Predictions of a model fitted to DFT:

a-Ta₀.₇Y₀.₃O₂.₂ by ML-r²SCAN (remark: a learned potential made the glass) → static dielectric constant 18.8
Ga5 La2 Pd3 (space group Ibam) by ML-r²SCAN → formation energy -0.84 eV/atom
Mg16 Mn1 O32 Ti7 (space group P1) by ML-r²SCAN → formation energy -3.09 eV/atom
Ag4Si5Zn (space group P4/m), neutral Si vacancy, Si-rich by ML-r²SCAN → formation energy 0.38 eV
Ga1 Ni1 Rh3 (space group Cmcm) by ML-r²SCAN → shear modulus 90 GPa
Cl8 Gd1 S8 Tm3 (space group C2/m) by ML-r2SCAN+rVV10 → hole mass 4.3 m_e
In8 La8 Pd16 Pt35 (space group I4cm) by ML-r²SCAN → plasma frequency 2.44 eV
lithium aluminum hexafluoride (Li₃AlF₆) (space group I4/mmm) by ML-r²SCAN → mean lattice thermal conductivity with one isotope of each element at 300 K by the Boltzmann equation in r2SCAN 3.4 W/(m K)
CaTiO₃ (010) (Pnma) contacted by Mo₃Ge (110) (Pm3̄n), fit 4 by ML-r2SCAN+rVV10 with HSE06 band edges (remark: this method failed a lab check) → electron barrier 0.40 eV
Hf1 La1 O6 Ta1 (space group P312) by ML-r²SCAN → electronic permittivity 4.15
ordered Sr₀.₂Ca₀.₈O (space group C2/m), (0 1 0)-oriented surface, from the bulk band edges by ML-HSE06 → ionization potential 4.86 eV
La2Zn3B (space group R-3m), (11-20) surface by ML-r²SCAN → work function 3.08 eV
1L ZrNCl/Cr (100) by ML-r2SCAN+rVV10 with HSE06 band edges (remark: this method failed a lab check) → electron barrier -0.17 eV
1L BiOCl/Pb (111) by ML-r2SCAN+rVV10 → unrelaxed work of separation 0.29 J/m²
As1 Ga3 P2 S6 Se6 (space group P222) by ML-r²SCAN → mean lattice thermal conductivity with one isotope of each element at 300 K by the Boltzmann equation in r2SCAN 1.53 W/(m K)
Ga2 O5 S1 Se1 Zr2 (space group C222) by ML-r2SCAN+rVV10 → formation energy -2.52 eV/atom
Cu1 Sb1 Se2 (space group Pbcm) by ML-HSE06 → estimated band gap 1.20 eV
MnSi on amorphous Al2O3 with 4.5 O/nm² between them by ML-r²SCAN (remark: a learned potential made the glass; this method failed a lab check) → effective work function 4.79 eV
Mo6 O24 Rb8 Zr1 (space group C2/m), (0 1 0)-oriented surface, from the bulk band edges by ML-HSE06 → ionization potential 7.86 eV
Ga1 H6 K3 O10 Ti3 (space group R3̄) by ML-HSE06 → electronic permittivity 3.16
1L α-In₂Se₃ (octahedral In down)/Au (100) by ML-r2SCAN+rVV10 → unrelaxed work of separation 0.85 J/m²
In₀.₈₁₂₅Al₀.₁₈₇₅As₀.₄₃₇₅Sb₀.₅₆₂₅/GaSb heterostructure on InAs₀.₈Sb₀.₂(001) by ML-HSE06 + spin-orbit coupling (remark: this method failed a lab check) → hole barrier from the first layer into the second -0.26 eV
BaMg3O4 (space group Pm-3m) by ML-r²SCAN → static dielectric constant 28.4
Ni1 O5 Sc2 (space group C2/m) by ML-r²SCAN → electronic permittivity by r2SCAN 6.40